Estimates, from a fitted model

Columns: ML-estimated refractive index; ML-estimated Debye temperature Θ_D [K]
Cs0.25Rb0.75I, 1.69 113
Rb2CuI4(H2O)2, 1.83 137
Bi1 F1 Te1 (P21/c, monoclinic), 3.28 153
Cs0.4K1.6PdBr4, 1.78 138
C1 Mg2, 3.00 795
Pb0.5244Pd0.0276Cd0.273Sr0.175F2, 1.65 256
Ca0.34Sr0.66F2, 1.43 404
Cd1 Cu2 I4, 2.27 129